Surrogate-model predictions

ML-estimated r2SCAN+rVV10 gives Fm-3m Pb(110) on I4/mcm Ni2B(110) a work of separation of 2.92 J m⁻².